Estimated by a model fitted to DFT

crystal	symmetry	system	theory	remark	result
monoclinic HfO2	-	Ba_Hf-P_Hf pair	ML-HSE06	shallow levels aren't counted	E_C − ε(-3/-5) 0.13 eV
β-Ga2O3	-	As in place of one O atom next to the O vacancy	estimated HSE06	shallow levels aren't counted	CBM-referenced depth of ε(+3/+1) 2.47 eV
cubic Sc2O3	Ia-3	substitutional Ge on the Sc site directly beside Cd occupying one Sc site	surrogate HSE06	shallow levels aren't counted	+1/0 thermodynamic level below the CBM 4.82 eV
wurtzite AlN	-	Li-on-Al substitution as a nearest neighbour of one Be atom in an interstitial position	ML-estimated HSE06	shallow levels aren't counted	transition level below conduction band (+1/0) 4.88 eV
wurtzite GaN	-	S at a site normally held by N adjacent to Mn on the Ga sublattice	estimated HSE06	shallow levels aren't counted	charge transition level (+1/0) below the conduction band minimum 1.98 eV